Estimated by a model fitted to DFT

Within ML-predicted r2SCAN+rVV10, Fm-3m Ag(110) on P6/mmm YCu5(10-10) is found to have an ideal work of separation of 2.41 J m⁻².
Within ML-predicted r2SCAN+rVV10, P-31m Ta2N(11-2-1) on P-3m1 PdTe2(0001) is found to have an ideal work of separation of 2.16 J m⁻².